Crystal  Space group  Functional  Average electron effective mass [m_0]
Zn3InAlO6  R3m  ML-r2SCAN meta-GGA  0.28
B2P6Rh2O21  P2/c  ML-HSE06 with spin-orbit coupling where it matters, over all directions  6.1